Estimated by a model fitted to DFT

crystal & method & remark & result \\
\hline
P63/mcm Ti5Si3(10-10) on Imm2 Cu2SnTe3(010) & surrogate r2SCAN+rVV10 & - & interface separation energy 2.12 J/m^2 \\
Ti$_{8}$C$_{5}$ (01$\bar{1}$5) deposited on AlN (10$\bar{1}$0) & surrogate r2SCAN+rVV10 & this method failed a lab check: work of separation & interface separation energy 3.07 J/m^2 \\
Co$_{2}$Al$_{9}$ (101) deposited on ThNi$_{2}$ (0001) & surrogate r2SCAN+rVV10 & - & interface separation energy 4.27 J/m^2 \\
TmNiSb (100) deposited on PrOI (001) & surrogate r2SCAN+rVV10 & - & interface separation energy 0.52 J/m^2 \\
P41212 Ti5Si4(001) on C2/m TaAs2(20-1) & surrogate r2SCAN+rVV10 & - & interface separation energy 2.64 J/m^2 \\
LaPb$_{3}$ (110) deposited on Mo (100) & surrogate r2SCAN+rVV10 & - & interface separation energy 2.84 J/m^2 \\
Ta$_{2}$AlC (0001) deposited on CaWO$_{4}$ (001) & surrogate r2SCAN+rVV10 & this method failed a lab check: work of separation & interface separation energy 2.1 J/m^2 \\
Y$_{2}$BiO$_{2}$ (101) deposited on HfGeTe$_{4}$ (010) & surrogate r2SCAN+rVV10 & this method failed a lab check: work of separation & interface separation energy 0.8 J/m^2 \\
Pm (0001) deposited on Pt$_{3}$Si (11$\bar{1}$) & surrogate r2SCAN+rVV10 & - & interface separation energy 3.96 J/m^2 \\
Nb$_{2}$AlC (10$\bar{1}$0) deposited on NiBr$_{2}$ (0001) & surrogate r2SCAN+rVV10 & this method failed a lab check: work of separation & interface separation energy 0.55 J/m^2 \\
P-3m1 ThCu2P2(10-11) on P63/mmc TlInS2(10-10) & surrogate r2SCAN+rVV10 & - & interface separation energy 0.89 J/m^2 \\
Pnma PtSi(100) on Ibam SiSe2(010) & surrogate r2SCAN+rVV10 & this method failed a lab check: work of separation & interface separation energy 0.45 J/m^2 \\
AgInO$_{2}$ (01$\bar{1}$2) deposited on Ba$_{3}$P$_{14}$ (010) & surrogate r2SCAN+rVV10 & - & interface separation energy 0.88 J/m^2 \\
RbTmO$_{2}$ (10$\bar{1}$4) deposited on MgCN$_{2}$ (01$\bar{1}$2) & surrogate r2SCAN+rVV10 & - & interface separation energy 0.74 J/m^2 \\
V (110) on a Mo$_{2}$C (101) (ζ-Fe2N type) substrate & surrogate r2SCAN+rVV10 & this method has passed no lab check, and failed one on pairs that react & work of interfacial separation per unit area 5.13 J/m^2 \\
V$_{3}$B$_{4}$ (110) deposited on Zn (10$\bar{1}$0) & surrogate r2SCAN+rVV10 & - & interface separation energy 2.55 J/m^2 \\
Ba$_{2}$OTe (001) deposited on CsF (110) & surrogate r2SCAN+rVV10 & - & interface separation energy 0.31 J/m^2 \\
P4/mmm NbIr(100) on Pm-3m Ti3InN(111) & surrogate r2SCAN+rVV10 & - & interface separation energy 5.01 J/m^2 \\
InTe (111) deposited on AgGaTe$_{2}$ (101) & surrogate r2SCAN+rVV10 & this method failed a lab check: work of separation & interface separation energy 0.6 J/m^2 \\
R3c Ag3AsS3(11-20) on I-42d CuAlTe2(001) & surrogate r2SCAN+rVV10 & - & interface separation energy 0.54 J/m^2 \\
Ti (0001) deposited on RuSi (100) & surrogate r2SCAN+rVV10 & this method failed a lab check: work of separation & interface separation energy 4.87 J/m^2 \\
LaH$_{2}$ (111) deposited on AlAs (111)A & surrogate r2SCAN+rVV10 & this method failed a lab check: work of separation & interface separation energy 1.73 J/m^2 \\
P-62m Pd2Si(10-10) on Im-3m Na(110) & surrogate r2SCAN+rVV10 & - & interface separation energy 1.7 J/m^2 \\
PtAl (100) deposited on Cu (100) & surrogate r2SCAN+rVV10 & - & interface separation energy 3.25 J/m^2 \\
AuSn$_{4}$ (001) deposited on Tl (10$\bar{1}$1) & surrogate r2SCAN+rVV10 & - & interface separation energy 0.92 J/m^2 \\
P63mc GaN(11-20) on Fm-3m RbBr(100) & surrogate r2SCAN+rVV10 & - & interface separation energy 0.35 J/m^2 \\
Bi (01$\bar{1}$5) deposited on RbPrSe$_{2}$ (10$\bar{1}$1) & surrogate r2SCAN+rVV10 & this method failed a lab check: work of separation & interface separation energy 0.41 J/m^2 \\
Rb$_{2}$TeCl$_{6}$ (111) deposited on GaGeTe (0001) & surrogate r2SCAN+rVV10 & - & interface separation energy 0.23 J/m^2 \\
Zr$_{3}$AlN (010) deposited on PrHg (110) & surrogate r2SCAN+rVV10 & - & interface separation energy 2.5 J/m^2 \\
MnSb (10$\bar{1}$0) deposited on GaAs (110) & surrogate r2SCAN+rVV10 & this method failed a lab check: work of separation & interface separation energy 1.33 J/m^2 \\
P-62m Pd2Ge(10-10) on Cmcm ZrGe2(001) & surrogate r2SCAN+rVV10 & - & interface separation energy 2.62 J/m^2 \\
CoGa (110) deposited on Cu (100) & surrogate r2SCAN+rVV10 & - & interface separation energy 3.21 J/m^2 \\